Predictions of a model fitted to DFT for known or invented materials (not simulated directly)

ML-r2SCAN gives a stack with a mixed oxide of molybdenum (75%) and silver (25%) between amorphous SiO2 and amorphous HfO2 (remark: a learned potential made the glass; this method failed a lab check; the HfO2 is largely crystalline) a Vt shift of -0.51 V.